Estimated by a model fitted to DFT

| formula | method | remark | W$_{sep}$ [J/m^2] |
|---|---|---|---|
| MgAu(111) covered by TmTl(111) | estimated r2SCAN+rVV10 | - | 2.22 |
| NdZn(100) covered by Cu$_3$Au(100) | estimated r2SCAN+rVV10 | - | 3.18 |
| cubic ZrO$_2$(110) covered by Cd(0001) | estimated r2SCAN+rVV10 | this method failed a lab check: work of separation | 0.68 |
| Pm-3m Ti3AlN(110) on P4/mmm TiAl(110) | estimated r2SCAN+rVV10 | - | 3.42 |
| zinc-blende BN(100) covered by Ba$_3$GeO(010) | estimated r2SCAN+rVV10 | - | 1.89 |
| Pm-3m Sc3InN(100) on Fd-3m Si(100) | estimated r2SCAN+rVV10 | this method failed a lab check: work of separation | 2.54 |
| Fm-3m HgPo(100) on F-43m BP(100) | estimated r2SCAN+rVV10 | this method failed a lab check: work of separation | 1.94 |
| WB(001) covered by PdSb$_2$(100) | estimated r2SCAN+rVV10 | - | 1.76 |